Rough figures, taken from calculations and perturbed at random.

The short answer is that the approximate r2SCAN meta-GGA energy to transfer the dopant from the In0.25Ga0.75As interior to the interface for Se in place of As at the interface of In0.25Ga0.75As on GaAs(001) (1.56×10¹⁴ per cm²) is 0.0 eV.
The table lists the approximate HSE06 hybrid DFT dopant segregation energy (interface minus Si bulk) for Ga substituting for Ge or Si at the Si/Si0.75Ge0.25(001) interface (1.66×10¹⁴ per cm²) (remark: the alloy is an ordered stand-in) as -0.05 eV.
System: Cd_Al, Cd_Ga or Cd_In at the In0.5Al0.5As/In0.5Ga0.5As(001) interface (0.72×10¹⁴ per cm²); functional: approximate r2SCAN meta-GGA; energy to transfer the dopant from the In0.5Al0.5As interior to the interface: about -0.15 eV.
Result for Sb incorporated on Ge or Si sites at the boundary between the Si0.5Ge0.5 layer and the underlying Si(111) (0.65×10¹⁴ per cm²) (remark: the alloy is an ordered stand-in), approximate r2SCAN meta-GGA level, dopant segregation energy (interface minus Si bulk): 0.02 eV.
The approximate HSE06 hybrid DFT energy to transfer the dopant from the AlAs interior to the interface for Sn incorporated on Al or Ga sites at the AlAs/GaAs(001) heterojunction interface (1.56×10¹⁴ per cm²) is -0.06 eV.
If approximate HSE06 hybrid DFT is used for C in place of Ge or Si at the interface of Ge on Si(001) (1.69×10¹⁴ per cm²), the resulting dopant segregation energy (interface minus Si bulk) is -0.04 eV.
Approximate HSE06 hybrid DFT | Sc incorporated on Ga or In sites at the In0.5Ga0.5As/InP(001) heterojunction interface (1.43×10¹⁴ per cm²) | energy to transfer the dopant from the InP interior to the interface | -0.03 eV
Question: For Te in place of As at the interface of In0.5Al0.5As on In0.5Ga0.5As(001) (1.44×10¹⁴ per cm²), what is the energy to transfer the dopant from the In0.5Ga0.5As interior to the interface in approximate HSE06 hybrid DFT? Answer: about 0.04 eV.
Note that the approximate r2SCAN meta-GGA dopant segregation energy (interface minus Ge bulk) for the GaAs/Ge(001) heterojunction with Cl incorporated interstitially at the interface (1.55×10¹⁴ per cm²) (remark: another sort of site lies lower) is about -0.18 eV.
Applied to the Si0.5Ge0.5/Si(110) heterojunction with F incorporated interstitially at the interface (1.19×10¹⁴ per cm²) (remark: the alloy is an ordered stand-in), approximate r2SCAN meta-GGA gives the dopant segregation energy (interface minus Si bulk) as 0.0 eV.
Next is Bi_Ge or Bi_Si at the Ge/Si(110) interface (1.59×10¹⁴ per cm²), where approximate HSE06 hybrid DFT puts the dopant segregation energy (interface minus Ge bulk) at about -0.01 eV.
For a system consisting of the Si0.5Ge0.5/Si(110) heterojunction with Cu incorporated interstitially at the interface (1.19×10¹⁴ per cm²) (remark: the alloy is an ordered stand-in), the approximate r2SCAN meta-GGA energy to transfer the dopant from the Si0.5Ge0.5 interior to the interface is about -0.17 eV.
Based on approximate HSE06 hybrid DFT, the energy to transfer the dopant from the GaAs interior to the interface for Ge incorporated on Al or Ga sites at the AlAs/GaAs(001) heterojunction interface (1.56×10¹⁴ per cm²) is estimated at -0.10 eV.
Our approximate r2SCAN meta-GGA estimate of the energy to transfer the dopant from the In0.25Ga0.75N interior to the interface for Sn in place of Ga or In at the interface of In0.25Ga0.75N on GaN(0001) (0.95×10¹⁴ per cm²) is 0.0 eV.
At the approximate r2SCAN meta-GGA level, the energy to transfer the dopant from the Si0.75Ge0.25 interior to the interface for the O interstitial at the interface between the Si layer and the underlying Si0.75Ge0.25(001) (0.83×10¹⁴ per cm²) (remark: the alloy is an ordered stand-in; a nearly equal site gives another shift) is about 0.01 eV.
For N in place of Si at the interface of GaP on Si(001) (1.69×10¹⁴ per cm²) (remark: another sort of site lies lower), the approximate HSE06 hybrid DFT dopant segregation energy (interface minus Si bulk) is about -0.5 eV.
Applied to Bi incorporated on As or P sites at the In0.5Ga0.5P/GaAs(001) heterojunction interface (1.56×10¹⁴ per cm²), approximate r2SCAN meta-GGA gives the energy to transfer the dopant from the In0.5Ga0.5P interior to the interface as -0.12 eV.
In this work, the dopant segregation energy (interface minus Si bulk) for Pb_Si at the GaP/Si(001) heterointerface (1.69×10¹⁴ per cm²) at the approximate r2SCAN meta-GGA level is about -0.02 eV.
